The following values are all machine-learning estimates of the named functional's results, rather than calculations or measurements. Some random noise has been added.

[surrogate HSE06] The neutral-pair binding energy for the nearest-neighbour configuration of a single Ti interstitial and one C atom in place of a host S atom in ZnS (F-43m) is 6.0 eV.
In the surrogate r2SCAN description of interstitial Zr at the interface that Ge(001) forms with NbPd3 (remark: an idealized interface), the best-site segregation energy (interface minus semiconductor interior) is -2.5 eV.
At the surrogate r2SCAN+rVV10 level, the work of separation for Pd(111) on ZnO(11-20) (wurtzite structure) with 0.69 ML of Zr between them (remark: this method failed a lab check: a work of adhesion's change between two substrates) is 3.77 J/m².
For the 1NN complex of substitutional P on the O site with a single Br atom replacing O in HfZrO4 (Pc), the neutral-pair binding energy (positive when the pair is more stable than its separate neutral parts) at the surrogate HSE06 level of theory is about 3.3 eV.
With the surrogate r2SCAN functional, the bulk-to-interface transfer energy (dopant energy at the best interface site minus that in the semiconductor) for one C atom in an interstitial position where Hf (hcp) meets Ge(001) (remark: an idealized interface) works out to -4.1 eV.
